Output of a DFT surrogate for known or invented materials (not calculations)

| crystal | theory | remark | unrelaxed work of separation [J/m²] |
|---|---|---|---|
| interface between crystalline NiOs and ZrO₂, interfacial oxygen 2 nm⁻² | ML-DFT-r2SCAN | a learned potential made the glass | 2.14 |
| interface between Tl₃Pt and HfSiO₄, interfacial oxygen 2 nm⁻² | ML-DFT-r2SCAN | a learned potential made the glass | 0.89 |
| interface between Ir₃Pt and Al₂O₃ | ML-DFT-r2SCAN | a learned potential made the glass | 1.34 |
| interface between crystalline IrOs and HfO₂, interfacial oxygen 2 nm⁻² | ML-DFT-r2SCAN | a learned potential made the glass | 1.75 |
| interface between crystalline Hf₃MoC₄ and ZrO₂, interfacial oxygen 4.5 nm⁻² | ML-DFT-r2SCAN | a learned potential made the glass | 4.08 |
| crystalline W3TaN4 on amorphous Al2O3 with 4.5 O/nm² between them | ML-DFT-r2SCAN | a learned potential made the glass | 3.49 |
| interface between Ti₃Nb and SiO₂ | ML-DFT-r2SCAN | a learned potential made the glass | 3.35 |
| interface between Au₃Zr and HfSiO₄, interfacial oxygen 4.5 nm⁻² | ML-DFT-r2SCAN | a learned potential made the glass | 2.48 |
| crystalline Rh3Ta on amorphous ZrO2 with 2 O/nm² between them | ML-DFT-r2SCAN | a learned potential made the glass | 3.43 |
| interface between Sr₃Cd and Al₂O₃, interfacial oxygen 4.5 nm⁻² | ML-DFT-r2SCAN | a learned potential made the glass | 2.49 |
| interface between NbTa and HfSiO₄ | ML-DFT-r2SCAN | a learned potential made the glass | 2.21 |
| interface between AlLa and SiO₂ | ML-DFT-r2SCAN | a learned potential made the glass | 2.12 |
| interface between crystalline V₃ScC₄ and Al₂O₃ | ML-DFT-r2SCAN | a learned potential made the glass | 1.44 |
| interface between PtSc and HfO₂ | ML-DFT-r2SCAN | a learned potential made the glass | 3.13 |
| interface between crystalline Be and SiO₂ | ML-DFT-r2SCAN | a learned potential made the glass | 1.13 |
| interface between crystalline Zr₃WC₄ and HfO₂ | ML-DFT-r2SCAN | a learned potential made the glass | 1.79 |
| interface between W₃Rh and ZrO₂ | ML-DFT-r2SCAN | a learned potential made the glass | 2.94 |
| RuRe on amorphous Al2O3 | ML-DFT-r2SCAN | a learned potential made the glass | 1.76 |
| interface between Os₃Sr and Al₂O₃ | ML-DFT-r2SCAN | a learned potential made the glass | 1.76 |
| BeIr on amorphous Al2O3 | ML-DFT-r2SCAN | a learned potential made the glass | 2.51 |
| interface between PdLa and SiO₂ | ML-DFT-r2SCAN | a learned potential made the glass | 2.04 |
| YPd on amorphous ZrO2 | ML-DFT-r2SCAN | a learned potential made the glass | 3.36 |
| Mo3Cr on amorphous ZrO2 | ML-DFT-r2SCAN | a learned potential made the glass | 2.95 |
| interface between crystalline OsTi and HfSiO₄ | ML-DFT-r2SCAN | a learned potential made the glass | 2.79 |
| interface between largely disordered TaY and Al₂O₃ | ML-DFT-r2SCAN | a learned potential made the glass | 4.37 |
| interface between HfOs and Al₂O₃, interfacial oxygen 4.5 nm⁻² | ML-DFT-r2SCAN | a learned potential made the glass | 3.42 |
| interface between Nb₃Zn and ZrO₂ | ML-DFT-r2SCAN | a learned potential made the glass | 2.47 |
| interface between crystalline IrN and HfSiO₄ | ML-DFT-r2SCAN | a learned potential made the glass | 1.04 |
| crystalline HfZrN2 on amorphous HfSiO4 with 2 O/nm² between them | ML-DFT-r2SCAN | a learned potential made the glass | 2.80 |
| interface between largely disordered Tc₃La and Al₂O₃, interfacial oxygen 2 nm⁻² | ML-DFT-r2SCAN | a learned potential made the glass | 3.12 |
| interface between CdSi and ZrO₂, interfacial oxygen 2 nm⁻² | ML-DFT-r2SCAN | a learned potential made the glass | 2.22 |
| interface between CoV and SiO₂ | ML-DFT-r2SCAN | a learned potential made the glass | 1.54 |